Estimated by a model fitted to DFT

Q: What does ML-predicted r²SCAN+rVV10 give for a fcc Ac(111)/trigonal TiS2(0001) stack (remark: this method failed a lab check: work of separation)?
A: The work of separation is 2.2 J/m².

Task: estimate the ML-predicted r²SCAN+rVV10 result for a hexagonal InN(11-20)/cubic Li2Se(110) stack.
Answer: work of separation 0.8 J/m²

Q: What does ML-predicted r²SCAN+rVV10 give for Cd(0001) on top of CrB-type TaB(111) (remark: this method has passed no lab check, and failed one on pairs that react)?
A: The work of separation is 2.1 J/m².

Q: What does ML-predicted r²SCAN+rVV10 give for a cubic ScSb(100)/cubic KBr(100) stack (remark: this method failed a lab check: work of separation)?
A: The work of separation is 0.2 J/m².

Task: estimate the ML-predicted r²SCAN+rVV10 result for a tetragonal ZrSiSe(001)/cubic Mo3Si(100) stack.
Answer: work of separation 1.7 J/m²

Q: What does ML-predicted r²SCAN+rVV10 give for a β′-NbRu(101)/tetragonal CoGa3(001) stack?
A: The work of separation is 3.7 J/m².

Task: estimate the ML-predicted r²SCAN+rVV10 result for a tetragonal Fe2B(001)/orthorhombic OsP2(010) stack (remark: this method failed a lab check: work of separation).
Answer: work of separation 3.7 J/m²

Q: What does ML-predicted r²SCAN+rVV10 give for F-43m GaSb(110) on F-43m LiAlGe(110)?
A: The work of separation is 1.6 J/m².

Task: estimate the ML-predicted r²SCAN+rVV10 result for a tetragonal Zr2Ni(110)/rhombohedral ScBO3(10-11) stack (remark: this method failed a lab check: work of separation).
Answer: work of separation 1.2 J/m²

Task: estimate the ML-predicted r²SCAN+rVV10 result for an orthorhombic Cr3C2(100)/hexagonal WN(10-10) stack.
Answer: work of separation 3.8 J/m²

Task: estimate the ML-predicted r²SCAN+rVV10 result for Fm-3m Au(111) on P4/nmm ZrSiS(001).
Answer: work of separation 0.9 J/m²

Q: What does ML-predicted r²SCAN+rVV10 give for a tetragonal YB4(100)/hexagonal YGa2(0001) stack?
A: The work of separation is 2.7 J/m².

Task: estimate the ML-predicted r²SCAN+rVV10 result for a cubic Ir(111)/monoclinic Pt3Si(11-1) stack.
Answer: work of separation 4.4 J/m²

Task: estimate the ML-predicted r²SCAN+rVV10 result for TiAl(101) on top of B-terminated aluminium diboride-type ScB2(11−21) (remark: this method has passed no lab check, and failed one on pairs that react).
Answer: work of separation 4.3 J/m²

Q: What does ML-predicted r²SCAN+rVV10 give for a cubic CaS(100)/trigonal MgAl2C2(0001) stack?
A: The work of separation is 0.7 J/m².

Task: estimate the ML-predicted r²SCAN+rVV10 result for a Td-WTe2(001)/cubic NbO(110) stack.
Answer: work of separation 0.7 J/m²

Task: estimate the ML-predicted r²SCAN+rVV10 result for an orthorhombic ZrPtGe(100)/rhombohedral LiPb(10-11) stack.
Answer: work of separation 2.4 J/m²

Q: What does ML-predicted r²SCAN+rVV10 give for a body-centered tetragonal In(001)/AlB2-type YbSi2(11-21) stack?
A: The work of separation is 1.1 J/m².

Task: estimate the ML-predicted r²SCAN+rVV10 result for Fm-3m LaP(100) on Pm-3m BaSnO3(100).
Answer: work of separation 2.6 J/m²

Task: estimate the ML-predicted r²SCAN+rVV10 result for a C15 LuIr2(100)/cubic Ca(111) stack.
Answer: work of separation 2.7 J/m²

Task: estimate the ML-predicted r²SCAN+rVV10 result for a rhombohedral Y2C(0001)/bcc Mo(110) stack.
Answer: work of separation 3.1 J/m²

Task: estimate the ML-predicted r²SCAN+rVV10 result for Fm-3m HfN(100) on Pnma Ca3SiO(001) (remark: this method failed a lab check: work of separation).
Answer: work of separation 0.8 J/m²

Q: What does ML-predicted r²SCAN+rVV10 give for a cubic Nb3Al2C(100)/tetragonal KAlF4(001) stack (remark: this method failed a lab check: work of separation)?
A: The work of separation is 0.5 J/m².

Q: What does ML-predicted r²SCAN+rVV10 give for CuPd(110) on top of zircon-type ZrSiO4(101) (remark: this method failed a lab check: a work of adhesion's change between two substrates)?
A: The work of separation is 1.3 J/m².